Properties predicted by machine learning for real and hypothetical materials (not first-principles results).

Formula  Method  Remark  Result
amorphous S0.37Se0.24Si0.23Ga0.16  ML-r2SCAN+D3  a learned potential made the glass  estimated Eg excluding tail states 2.32 eV
amorphous Si0.65Mg0.19Ta0.08Ti0.08Ox  ML-HSE06  a learned potential made the glass  estimated Eg (with band tails) 4.59 eV
amorphous Si11Se89  ML-HSE06  a learned potential made the glass  estimated Eg excluding tail states 2.37 eV
amorphous La0.67Al0.2Si0.13Ox  ML-HSE06  a learned potential made the glass  estimated Eg (with band tails) 5.17 eV